# Neural-network predictions (not simulated directly)

With ML-HSE06, we obtain for F on Te's site in AgCuAl2Te4 (I-4) (remark: further charges may be stable) a (0/−) level relative to the valence band maximum of 1.02 eV.